ML-HSE gives H on P's site in ZnP4 (space group P41212) (remark: further charges may be stable) a (0/1−) level relative to the valence band maximum of 1.09 eV.
ML-r2SCAN+rVV10 with HSE06 band edges gives Mg incorporated on the Ga sublattice (Mg_{Ga}) in HgGa4As4Se (space group R3m) (remark: further charges may be stable) a (0/1−) level relative to the valence band maximum of 0.00 eV.
ML-r2SCAN+rVV10 with HSE06 band edges gives a S monovacancy (V_{S}) in CuBS2 (space group P1) (remark: further charges may be stable) a (0/1−) level relative to the valence band maximum of 1.41 eV.
ML-r2SCAN with HSE06 band edges gives Ba on Cu's site in Tl3ZnCu4O8 (space group I212121) (remark: further charges may be stable) a (0/1−) level relative to the valence band maximum of 0.79 eV.